Surrogate-model predictions

3C-SiC, V_C-mediated Ta_C diffusion, singly negative | surrogate r²SCAN | migration barrier: 5.22 eV
bulk 2H-MoS₂, migration of the In interstitial, triply positive | ML-HSE | migration barrier: 1.23 eV
zinc-blende ZnS, migration of the Ga interstitial, singly positive | ML-HSE | migration barrier: 0.97 eV
baddeleyite (ZrO₂), complex of a Cu atom occupying a Zr lattice site and an Y atom occupying a Zr lattice site | ML-HSE (remark: shallow levels aren't counted) | (4-/3-) charge transition level below the CBM: 1.92 eV
w-AlN, complex of a Fe atom occupying an Al lattice site and an Y atom occupying an Al lattice site | ML-predicted HSE | Eb (energy released on pairing) for p-type limit, EF = Ev: 0.12 eV
CuAu-I ordered InGaAs₂ in P4̄m2, complex of a Cd atom occupying an In lattice site and a Ge atom occupying an In lattice site, alloy with ordered site occupancy | ML-predicted HSE | Eb (energy released on pairing) for neutral defects: 0.9 eV
SiO2 in P3221, F migration by the interstitial mechanism, α-quartz, charge +1 | ML-predicted HSE | migration barrier: 1.64 eV
diamond cubic Si in Fd3̄m, complex of substitutional Cl and substitutional Sn | surrogate HSE | Eb (energy released on pairing) for Cl_Si²⁺ + Sn_Si⁰ ⇌ (Cl_Si–Sn_Si)²⁺: 0.5 eV
zinc-blende InP, complex of a F atom occupying a P lattice site and the K interstitial | surrogate HSE | Eb (energy released on pairing) for F_P⁰ + Kᵢ⁺ ⇌ (F_P–Kᵢ)⁺: 0.52 eV
h-BN in P63/mmc, K on B's site next to interstitial Cl | ML-predicted HSE | Eb (energy released on pairing) for K_B²⁻ + Clᵢ⁻ ⇌ (K_B–Clᵢ)³⁻: 0.14 eV
monoclinic Ga₂O₃, complex of an Y atom occupying a Ga lattice site and the Ni interstitial | estimated HSE (remark: shallow levels aren't counted) | (+/2+) charge transition level below the CBM: 1.7 eV
zinc-blende GaAs, complex of an As-on-Ga antisite defect and a Hf atom occupying a Ga lattice site | estimated HSE | Eb (energy released on pairing) for As_Ga⁰ + Hf_Ga⁺ ⇌ (As_Ga–Hf_Ga)⁺: 0.23 eV